# Approximate values from a learned model for real and hypothetical materials

We ran ML-r2SCAN+rVV10 on Be2ZnH6N3Cl3 (space group Pmma) (T = 300 K) and found that its thermal diffusivity α (lattice only) is 0.9 mm²/s. When Pd4Zn3Si (space group I4/mmm) is calculated with ML-r2SCAN, the imaginary part of the interband dielectric function at 0.75 eV is 25. We ran ML-r2SCAN on Ca2Sc2Ge2Au (space group I4/mmm) and found that its reflectivity at the bottom of the spectral dip is 39 %. When Pnma NiSi(001) on F-43m BeS(111)A, fit 3 is calculated with ML-r2SCAN+rVV10 with HSE06 band edges (remark: this method failed a lab check), the Φ_Bp is 2.4 eV. When Al4As2Se3 (space group C2) is calculated with ML-HSE06, the predicted min. direct gap is 2.5 eV. When Nb2MnSe6 (space group C2/m) is calculated with ML-r2SCAN+rVV10, the universal anisotropy is 4. We ran ML-r2SCAN on BaVNdO6 (space group P-31c) (T = 300 K) and found that its lattice thermal conductivity at a grain size of 100 nm is 1.5 W/(m·K). We ran ML-HSE06 on Na2UO2(BO3) (space group Cmcm) and found that its optical refractive index is 1.8. When CoIrRu8Rh10 (space group Pnnn) is calculated with ML-r2SCAN, the R(650 nm) is 79 %. We ran ML-r2SCAN on Y12ZrNiP9Se8 (space group R-3m) and found that its ⟨ε_2^inter⟩ (800–2500 nm) is 6. When Ba7Ir2O12(O2) (space group C2) (T = 300 K) is calculated with ML-r2SCAN, the heat capacity at constant volume (C_v) is 2.1 MJ/(m³ K). We ran ML-r2SCAN on SrRhAuAs2 (space group I-4m2) and found that its imaginary part of the interband dielectric function at 1.25 eV is 18. When WSeS (space group P6_3mc) is calculated with ML-r2SCAN+rVV10, the energy of the next conduction band above the lowest one is 0.3 eV. When Co6Au2Ge (space group P2/m) is calculated with ML-r2SCAN, the ⟨ε_2^inter⟩ (800–2500 nm) is 48. When a MoB(001)/TbTe(100) junction is calculated with ML-r2SCAN+rVV10, the contact potential difference Φ(MoB) − Φ(TbTe) is 1.4 eV. We ran ML-r2SCAN on Ba8SiCN8 (space group Pnma) and found that its second-order elastic constant C12 is 31 GPa. We ran ML-r2SCAN+U shifted to the HSE06 gap on NaCr(SO4)2 (space group P-3) and found that its refractive index for 589 nm light polarised parallel to the c-axis is 1.7. We ran ML-r2SCAN on Al5Zn4Cr2Ni (space group P4/mmm) and found that its imaginary part of the interband dielectric function at 3 eV is 21. We ran ML-HSE06 on LiCa2UN4 (space group I4/mmm) and found that its predicted min. direct gap is 2.0 eV. When CuC10N3F9Cl2 (space group C2) is calculated with ML-r2SCAN+rVV10, the atomic volume is 13 Å³/atom. We ran ML-r2SCAN on Cd2ZnMg3 (space group P-3) and found that its net spin moment is 0.00 μ_B/atom. We ran ML-r2SCAN on CaTi2Sn2 (space group C2/m) and found that its CIE L* is 75. We ran ML-r2SCAN+rVV10 on CuSnTeSe4 (space group Imma) and found that its free-carrier plasma energy without interband screening is 2.6 eV. When C13H11BrInO3 (space group Cmc2_1) is calculated with ML-r2SCAN with spin–orbit coupling, the spin-splitting energy ΔE (VB) is 1.3 meV.